Estimates, from a fitted model

For each compound: ML-estimated nanoindentation hardness [GPa]; ML-estimated volume per atom [Å³]
AlGeSb: 4.8 26.5
Fe4Ge3O12SZn3: 5.5 13.71
YH2C2: 3.0 9.81
EuP2H2O7C [Pbca]: 4.5 12.12
Ba2Al2S5: 2.4 25.8
BrN2Si2: 7.8 17.46
CoCr2: 6.5 11.58
Au3Sn2: 2.2 20.5
As2Ge3: 3.2 21.4
GeNi3Sc2: 9 14.26
Zr1.94Nb0.06AlC: 5.3 16.99
NbPtTaW: 7.3 16.49
AuHf2InOs4Te: 6.7 17.80
Cl2OPt2: 2.7 19.67
Mo6Ga5: 7.1 15.05
Te4Ir: 2.4 26.6